monoclinic CsFeSe$_{2}$ [C2/c, No. 15] by ML-HSE => predicted bandgap energy 2.15 eV
Sr9Bi3PbI11 [P21/m] by ML-HSE => predicted bandgap energy 1.22 eV
NiPd3Te4 [P-3m1] by ML-HSE => predicted bandgap energy 0.00 eV
C12H17Cl2NO4 [P-4m2] by ML-HSE => predicted bandgap energy 5.08 eV
cubic Rb$_{2}$SnPbCl$_{6}$ [Pm$\bar{3}$m, No. 221] by ML-HSE => predicted bandgap energy 1.54 eV
triclinic C$_{4}$H$_{20}$CoN$_{2}$O$_{10}$S$_{2}$ [P$\bar{1}$, No. 2] by ML-HSE => predicted bandgap energy 5.18 eV
HfTiRuAs [F-43m] by ML-HSE => predicted bandgap energy 0.00 eV
tetragonal BaSr$_{3}$Ta$_{11}$Nb$_{4}$O$_{14}$ [P4/mmm, No. 123] by ML-HSE => predicted bandgap energy 0.00 eV
La2FeP2 [P63/mmc] by ML-HSE => predicted bandgap energy 0.00 eV
orthorhombic Cd$_{2}$SiS$_{2}$ [Pmn2$_{1}$, No. 31] by ML-G0W0 with spin-orbit coupling => predicted bandgap energy 1.48 eV
In8CMn(BO3)10 [P1, No. 1] by ML-HSE => predicted bandgap energy 3.18 eV
triclinic C$_{3}$H$_{7}$NiN$_{2}$O$_{2}$S [P$\bar{1}$, No. 2] by ML-HSE => predicted bandgap energy 3.68 eV